These calculated values have been blurred a little, so none is exact.

If you need the segregation energy from bulk Si0.5Ge0.5 for B in place of Ge or Si at the interface of Si0.5Ge0.5 on Ge(001) (0.78×10¹⁴ per cm²) (remark: the alloy is an ordered stand-in), approximate DFT (r2SCAN) gives about -0.15 eV.
In the approximate r2SCAN with HSE06 band edges description of the YS/O-terminated diamond(110) interface (remark: this method failed its lab check), the barrier height Φ_Bp is 1.56 eV.
For the minimum segregation energy of a solid solution of tellurium in ruthenium at a temperature of 400 K, approximate DFT (r2SCAN) yields about -1.16 eV.
The approximate hybrid DFT (HSE06) result for the ε(4+/0) − E_v of N_{O}–Mg_{Zn} in IGZO (InGaZnO4) (P2/m, #10, ordered alloy structure) (remark: Mg_Zn–N_O(+4) has rearranged away from the named sites; Mg_Zn–N_O(+4) may not be converged) is about 1.1 eV.
For Ga on Al's site next to a vacancy of Al in α-Al2O3 (R-3c) (remark: Ga_Al–v_Al(+3) can rearrange into a lower defect; Ga_Al–v_Al can rearrange into a lower defect; v_Al(+2) can rearrange into a lower defect; the host may rearrange around v_Al(+2); v_Al can rearrange into a lower defect), the binding energy for Ga_{Al}^{•} + V_{Al}^{••} ⇌ (Ga_{Al}–V_{Al})^{•••} (energy released on pairing) expected from approximate hybrid DFT (HSE06) is about -0.17 eV.
Approximate r2SCAN with HSE06 band edges | the NbC/InP(110) interface (remark: this method failed a lab check: a barrier's change between two contacts on one III–V crystal; this method failed a lab check: a barrier's change between two nitrides or other such compounds on Si or Ge) | barrier height Φ_Bn | about 0.01 eV
